LaScGe2O7 (C2, #5) by ML-r²SCAN -> static dielectric constant κ 12.6
Cs2MoO2S2 (P2_1/c, #14) by ML-r2SCAN and r2SCAN+rVV10 -> static dielectric constant κ 5.97
AgCuCdSiTe4 (I-4, #82) by ML-r2SCAN and r2SCAN+rVV10 -> static dielectric constant κ 12.4
Ba4Nb2SeO12 (R3m) by ML-r²SCAN -> static dielectric constant κ 32.8
Sr3Dy10Al6SeO30 (P212121) by ML-r2SCANh -> static dielectric constant κ 16.0
Ag4I2BrCl (I-42m) by ML-r2SCAN and r2SCAN+rVV10 -> static dielectric constant κ 6.7
Ba4V5Si4O22 (P-1, #2) by ML-r2SCAN+U and HSE06 -> static dielectric constant κ 16.2
CsInCl2F2 (P4/mmm, #123) by ML-r2SCAN and r2SCAN+rVV10 -> static dielectric constant κ 6.9
RbIrSe2 (R-3m, #166) by ML-r2SCAN+rVV10 -> static dielectric constant κ 11.5
MgBe2Ta6O11 (P-3m1) by ML-r²SCAN -> static dielectric constant κ 13.3
SrZn7Te8 (P3m1) by ML-r2SCAN+rVV10 -> static dielectric constant κ 10.6
pyrochlore yttrium ruthenate by ML-r2SCAN+U and HSE06 -> static dielectric constant κ 17.3
K4Sc5Cr2BiS14 (P2/m, #10) by ML-r²SCAN -> static dielectric constant κ 16.7
Sr4MnF10 (I4/m, #87) by ML-r2SCAN+U and HSE06 -> static dielectric constant κ 8.7
HgW2Se2S2 (P6_3/mmc, #194) by ML-r2SCAN and r2SCAN+rVV10 -> static dielectric constant κ 12.7
AgGeF6 (P-1, #2) by ML-PBEsol+U -> static dielectric constant κ 6.43
Li6Y(BO3)3 (LYBO) (P2_1/c, #14) by ML-r²SCAN -> static dielectric constant κ 8.2
Ba3Ga3TaSi2O14 (barium tantalum gallium silicate) (P321, #150) by ML-r2SCANh -> static dielectric constant κ 11.5
Gd2Mo4O15 (P-1, #2) by ML-r2SCAN and HSE06 -> static dielectric constant κ 11.1
Ca3ScAs3P (P-1, #2) by ML-r²SCAN -> static dielectric constant κ 16.6
Na2CuC4 (C2/m) by ML-HSE -> static dielectric constant κ 7.8
Cu3ZnO4 (Cm) by ML-r²SCAN -> static dielectric constant κ 11.2
K2CuF4 (potassium tetrafluorocuprate(II)) (P2_1/c, #14) by ML-r2SCAN and HSE06 -> static dielectric constant κ 5.90
BaBiScTiO6 (C2/m, #12) by ML-r²SCAN -> static dielectric constant κ 37.2
Cu6Ge2SeO12 (P6_3mc, #186) by ML-r²SCAN -> static dielectric constant κ 11.8
GaBPb2O5 (P1) by ML-r²SCAN -> static dielectric constant κ 18.5
MgSb2O5 (P-1) by ML-r²SCAN -> static dielectric constant κ 15.3
Cs7In5Sb10 (Cmcm, #63) by ML-r²SCAN -> static dielectric constant κ 14.0
Lu3TaNb2O12 (C2/c, #15) by ML-r²SCAN -> static dielectric constant κ 25.1
CuNi3O4 (Cmmm, #65) by ML-r2SCAN and HSE06 -> static dielectric constant κ 12.9
Zr2FePtSb2 (I-42d) by ML-r²SCAN -> static dielectric constant κ 27.8
K4Sn2Si3O12 (R-3c, #167) by ML-r²SCAN -> static dielectric constant κ 8.2